Learned estimates of DFT results for possibly hypothetical materials (not simulated directly)

Calculations on H4 K2 Mg1 (#62) with ML-r2SCAN yield a bulk modulus of 16.5 GPa.
With ML-r²SCAN+rVV10, we obtain for ZrCu3Ni (P2/c) a bulk modulus of 168 GPa.
Calculations on Al3 Co8 Fe5 (#15) with ML-r2SCAN yield a bulk modulus of 198 GPa.
Calculations on Co4 Ni1 Ti5 (#123) with ML-r2SCAN yield a bulk modulus of 163 GPa.
Calculations on Ag1 Mg4 Pt1 (#12) with ML-r2SCAN yield a bulk modulus of 68 GPa.
Calculations on Au2 Hg1 Zn2 (#139) with ML-r²SCAN+rVV10 yield a bulk modulus of 105 GPa.
Calculations on Ag2 Al1 Mg2 O12 V3 (#9) with ML-r2SCAN yield a bulk modulus of 104 GPa.
With ML-r²SCAN+U, we obtain for NaLi3MoO5 (P-1) a bulk modulus of 70 GPa.
Calculations on C2 N3 Ti8 (#5) with ML-r2SCAN yield a bulk modulus of 204 GPa.
Calculations on Ca4 P8 Sr1 (#12) with ML-r²SCAN+rVV10 yield a bulk modulus of 57 GPa.
With ML-r2SCAN, we obtain for Au1 Sn3 Th1 Zn2 (#4) a bulk modulus of 77 GPa.
Calculations on As4 Be1 Sn2 Zn1 (#1) with ML-r²SCAN+rVV10 yield a bulk modulus of 67 GPa.